Rough figures, taken from calculations and perturbed at random.

Going by approximate r2SCAN, the impurity energy on the P sublattice in the fourth atomic plane of InP, referenced to the principal interfacial site for As- or P-site Bi at the In0.5Ga0.5As-on-InP(001) interface (sheet concentration of 1.43×10¹⁴ atoms/cm²) should be 0.06 eV.
System: Al on Hf's site next to Ti on Hf's site in HfO2 (Pca21); functional: approximate HSE06; binding energy of the complex (positive = bound) for neutral pair from neutral constituents: about 0.44 eV.
The short answer is that the approximate HSE06 transition level ε(0/-) measured down from the CBM for the sulfur–vacancy complex (S(As)–Va(Ga)) in CuAu-I ordered GaInAs2 (long-range-ordered alloy) (remark: S_As–v_Ga(0) may not be converged) is 0.9 eV.
The entry for the aluminum–indium complex (Al(Zn)–In(Zn)) in cubic zinc monoselenide records the approximate HSE06 binding energy of the complex (positive = bound) for neutral pair from neutral constituents as 0.04 eV.
The approximate PBE0 prediction for the binding energy of the complex (positive = bound) for (La(Hf)–Mg(Hf))^{-} formed from La(Hf)^{-} + Mg(Hf)^{0} of La on Hf's site next to Mg on Hf's site in HfO2 (Pca21) (remark: the host may rearrange around Mg_Hf(0)) is 1.21 eV.
Method: approximate HSE06; property: metastable transition level ε(+/0) measured from the VBM; structure: As on Si's site next to interstitial H in α-quartz SiO2 (P3221); value: 1.10 eV.
Checked the approximate HSE06 with spin–orbit coupling ΔΦ_Bn for the Sb-on-Si defect in atomic layer 2 (site 1, next to 4 Si atoms) of the Si/amorphous Y0.33Si0.67 junction, sample 2 and got about -0.31 eV.
Property: conduction band discontinuity ΔE_c (positive if higher in Zn0.375Mg0.625Se); system: the Hg0.5Zn0.5S0.0625Se0.9375–Zn0.375Mg0.625Se heterointerface on a (001) InP substrate; approximate HSE06 with spin–orbit coupling value: 1.43 eV.
The approximate HSE06 prediction for the migration energy in the (0 0 1) plane of Ta(i) diffusion in La2O3 (lanthanum(III) oxide) (#164, hexagonal, +5 charge state) is 1.50 eV.
Evaluating the metastable transition level ε(0/-) measured from the VBM for a vacant arsenic site in zinc-blende aluminium arsenide with approximate r2SCAN gives about 1.05 eV.
Next is Sn migration by the interstitial mechanism in ZnO (P63mc, wurtzite, charge +2), where approximate HSE06 puts the migration energy in the (0 0 1) plane at 1.16 eV.
The short answer is that the approximate HSE06 with spin–orbit coupling valence band discontinuity ΔE_v (positive if higher in InAs) for the InAs–In0.375Al0.625As0.3125Sb0.6875 heterointerface on a (001) InAs substrate is -0.25 eV.
For N replacing Ge or Si at the interface between Si0.5Ge0.5 and the Si(110) substrate (sheet concentration of 1.19×10¹⁴ atoms/cm²) (remark: another sort of site lies lower; the alloy is an ordered stand-in), approximate r2SCAN gives the energy difference ΔE (substitutional site in the 3rd Si atomic plane minus main interfacial site) as 0.3 eV.
The approximate HSE06 prediction for the migration barrier for 3D diffusion of As(i) diffusion in BN (boron nitride) (#216, zinc-blende, +5 charge state) (remark: In r2SCAN a form with the displaced host atom further from the guest, or the host further rearranged, lies up to 1.0 eV below the lowest compact form) is 7.1 eV.
The entry for monolayer ZrSSe stacked on monolayer MoSeS records the approximate r2SCAN+rVV10 with HSE06 band edges conduction band discontinuity ΔE_c (positive if higher in ZrSSe) as -0.91 eV.
The binding energy of the complex (positive = bound) for neutral pair from neutral constituents that approximate HSE06 assigns to the aluminum–indium complex (Al(Sn)–In(Sn)) in rutile tin(IV) oxide is about 0.2 eV.
The entry for Se in place of Ge or Si at the interface of Si0.5Ge0.5 on Si(110) (1.19×10¹⁴ per cm²) (remark: the alloy is an ordered stand-in) records the approximate r2SCAN energy on the substitutional site in the interior of Si relative to the main interface site as 0.0 eV.
In approximate r2SCAN, the dopant energy at the interface relative to that in bulk Si0.5Ge0.5 associated with the Cu interstitial at the interface between Si0.5Ge0.5 and the Ge(001) substrate (sheet concentration of 1.55×10¹⁴ atoms/cm²) (remark: another sort of site lies lower; the alloy is an ordered stand-in) is about 0.0 eV.
